Estimates for ideal, clean interfaces

1. Cmcm TiSi2(001) on Immm RbO(011): ML-predicted r2SCAN+rVV10 (remark: this method failed a lab check: work of separation) W_sep 0.39 J m-2